Rough figures, taken from calculations and perturbed at random.

For the metastable (3+/2+) CTL below the CBM for O(C)–Hᵢ in 4H-SiC (P6₃mc, hexagonal), the approximate HSE06 value is about 1.59 eV.
Within approximate r2SCAN, the upper bound on the 3D migration barrier for interstitial Ar diffusion in θ-Al₂O₃ (C2/m, monoclinic, neutral) comes to about 3.10 eV.
For Mg(Zn)–Na(Zn) in ZnO (remark: a level of Mg_Zn–Na_Zn(0) may be missing; a level of Na_Zn may be missing), we find the approximate HSE06 complex binding energy (neutral pair from neutral constituents, isolated defects minus complex) to be about 0.16 eV.
We consider V(Ti)-mediated Ag(Ti) diffusion in hcp Ti (P6₃/mmc, hexagonal), for which the approximate r2SCAN solute–vacancy pair binding energy (negative = repulsive) is about 0.12 eV.
With the approximate r2SCAN+rVV10 with HSE06 band edges functional, the VBO (InSe − ZrS₃) for ZrS₃/InSe bilayer (remark: this method failed a lab check: barrier for holes) works out to about 0.29 eV.
The approximate r2SCAN data give the relative energy of the most stable configuration found at 4.8 Å separation (q = 0, closest pair set to zero) for F(O)–Sc(Hf) in ferroelectric orthorhombic HfO₂ as about 0.18 eV.
The value we adopt for the approximate HSE06 (2-/3-) CTL above the VBM of Cl(S)–V(W) in 2H-WS₂ (remark: Cl_S–v_W(-3) may not be converged; at or just beyond a band edge in HSE06) is about 1.29 eV.
Here the energy of the highest-lying transition state in which the impurity atom moves for Cd migration by the vacancy mechanism in ZnS (F-43m, zinc-blende, on Zn's site, paired with a vacancy of Zn, charge -2) is given by approximate HSE06 as 1.1 eV.
We consider the interface of Zn₀.₅Mg₀.₅Se₀.₅Te₀.₅ with InP grown on InP(110), for which the approximate HSE06+SOC VBO (Zn₀.₅Mg₀.₅Se₀.₅Te₀.₅ − InP) is -0.18 eV.
We report the approximate r2SCAN+rVV10 with HSE06 band edges CBO (WSi₂N₄ − MoTeS) for WSi2N4 on MoTeS as about 1.49 eV.
The entry for the PrOI(001) (P4/nmm)/ZrOS(100) (P2₁3) interface (remark: 4f levels left out) records the approximate r2SCAN+rVV10 with HSE06 band edges CBO (PrOI − ZrOS) as about -0.5 eV.
Evaluating the bulk-to-interface segregation energy ΔE_seg (Si₀.₇₅Ge₀.₂₅ bulk reference) for beryllium occupying germanium or silicon sites at the interface of silicon grown on (001)-oriented Si₀.₇₅Ge₀.₂₅ (1.66 x 10^14 cm^-2) (remark: the alloy is an ordered stand-in) with approximate r2SCAN gives about -0.04 eV.
